{"compound": "orthorhombic intermetallic Rb4Cd2PbSn", "space_group": "Amm2", "method": "ML-r²SCAN shifted to the HSE06 gap", "estimated blueshift of the absorption onset from the bandgap [eV]": 0.379}
{"compound": "cubic Cs2LiBCl6", "space_group": "Fm-3m", "method": "ML-r²SCAN+U+rVV10 shifted to the HSE06 gap", "estimated blueshift of the absorption onset from the bandgap [eV]": 0.359}
{"compound": "monoclinic LiCu3MgSi2S7", "space_group": "Cc", "method": "ML-r²SCAN shifted to the HSE06 gap", "estimated blueshift of the absorption onset from the bandgap [eV]": 0.141}
{"compound": "monoclinic manganese titanium telluride MnTiTe3", "space_group": "C2/c", "method": "ML-r²SCAN+U shifted to the HSE06 gap", "estimated blueshift of the absorption onset from the bandgap [eV]": 0.158}
{"compound": "Y3NiAlS7", "space_group": "P63", "method": "ML-r²SCAN shifted to the HSE06 gap", "estimated blueshift of the absorption onset from the bandgap [eV]": 0.107}
{"compound": "Ce8Gd2O19", "space_group": "P-4m2", "method": "ML-r²SCAN+U shifted to the HSE06 gap", "estimated blueshift of the absorption onset from the bandgap [eV]": 0.201}
{"compound": "rhombohedral yttrium magnesium bismuth sulfide Y3Mg2BiS8", "space_group": "R-3m", "method": "ML-r²SCAN shifted to the HSE06 gap", "estimated blueshift of the absorption onset from the bandgap [eV]": 0.544}
{"compound": "tetragonal BeBiMnSbO6", "space_group": "I-4m2", "method": "ML-r²SCAN+U shifted to the HSE06 gap", "estimated blueshift of the absorption onset from the bandgap [eV]": 0.514}
{"compound": "cubic intermetallic LiGdPdSn", "space_group": "F-43m", "method": "ML-r²SCAN shifted to the HSE06 gap", "estimated blueshift of the absorption onset from the bandgap [eV]": 0.580}
{"compound": "cubic Hg3Se2Br2", "space_group": "I213", "method": "ML-r²SCAN+rVV10 shifted to the HSE06 gap", "estimated blueshift of the absorption onset from the bandgap [eV]": 0.210}
{"compound": "triclinic Sn12H12SrCl2N2O2", "space_group": "P-1", "method": "ML-r²SCAN+rVV10 shifted to the HSE06 gap", "estimated blueshift of the absorption onset from the bandgap [eV]": 0.182}
{"compound": "K2AgGa3F12", "space_group": "R-3m", "method": "ML-r²SCAN shifted to the HSE06 gap", "estimated blueshift of the absorption onset from the bandgap [eV]": 1.414}
{"compound": "triclinic C12H20I8N2Ni3O2", "space_group": "P-1", "method": "ML-r²SCAN+rVV10 shifted to the HSE06 gap", "estimated blueshift of the absorption onset from the bandgap [eV]": 0.133}
{"compound": "rhombohedral cesium bismuth telluride CsBiTe2", "space_group": "R-3m", "method": "ML-r²SCAN shifted to the HSE06 gap + SOC", "estimated blueshift of the absorption onset from the bandgap [eV]": 0.244}
{"compound": "HgGe2LuO7", "space_group": "C2", "method": "ML-r²SCAN+U shifted to the HSE06 gap", "estimated blueshift of the absorption onset from the bandgap [eV]": 0.071}
{"compound": "monoclinic lutetium holmium sulfide LuHo3S6", "space_group": "P21/m", "method": "ML-r²SCAN shifted to the HSE06 gap", "remark": "4f levels left out", "estimated blueshift of the absorption onset from the bandgap [eV]": 0.761}